Compound  Space group  System  Theory  κ_lat (grain size 100 nm) [W/(m·K)]
Ba3Sr2Zn5P5F5  No. 129  at 300 K  ML-r2SCAN  2.4
RbSm4BiO11  No. 9  at 300 K  ML-r2SCAN  2.2
Sr3Ta3NO13  No. 44  at 300 K  ML-r2SCAN  1.3
NaMnScF6  No. 150  at 300 K  ML-r2SCAN+U  1.5
BaCa5Te6  No. 12  at 300 K  ML-r2SCAN+rVV10  2.7
La3GaO6  No. 36  at 300 K  ML-r2SCAN  2.3
SrSnO2  No. 59  at 300 K  ML-r2SCAN  3.9
Y2SnSe5  Pbam  at 300 K  ML-r2SCAN  1.9
edenharterite TlPbAs3S6  -  at 300 K  ML-r2SCAN  0.36
Ni2CrSO6  No. 146  at 300 K  ML-r2SCAN+U  7
Ra4Bi2O9  No. 2  at 300 K  ML-r2SCAN+U  0.8
BaBiYO4  No. 11  at 300 K  ML-r2SCAN  1.7
B8SeS7  No. 1  at 300 K  ML-r2SCAN+rVV10  22
CsSmHP3O10  No. 2  at 300 K  ML-r2SCAN  1.0
CuYZrSe4  No. 74  at 300 K  ML-r2SCAN  1.7
SrMgSiO4  No. 62  at 300 K  ML-r2SCAN  2.9
Fe2Br2Cl2O  P21/m  at 300 K  ML-r2SCAN  1.9
PbSeS  No. 198  at 300 K  ML-r2SCAN  0.5
HfZrCu6O8  P21/m  at 300 K  ML-r2SCAN  3.0
B2AsP  I-42d  at 300 K  ML-r2SCAN+rVV10  48
Sr5La2Te4S6  No. 5  at 300 K  ML-r2SCAN+rVV10  1.3
MgHfTeO6  P-31c  at 300 K  ML-r2SCAN  3.5
Sc2CoCrO6  No. 14  at 300 K  ML-r2SCAN+U  6
Rb6Zr2O7  No. 14  at 300 K  ML-r2SCAN  0.8
AgLaO2  No. 166  at 300 K  ML-r2SCAN  6
Zn5Ni24VO30  C2/m  at 300 K  ML-r2SCAN+U  9
Ca2V2O7  C2/m  at 300 K  ML-r2SCAN  2.8
CuIn4Nb5O20  P-1  at 300 K  ML-r2SCAN  2.8
LiMnCrF6  No. 150  at 300 K  ML-r2SCAN+U  2.4
Th2BePH10CCl7  F222  at 300 K  ML-r2SCAN+rVV10  0.8
Ta4Rh5As5  No. 82  at 300 K  ML-r2SCAN  6
SrBa5Bi4  No. 164  at 300 K  ML-r2SCAN+rVV10  0.6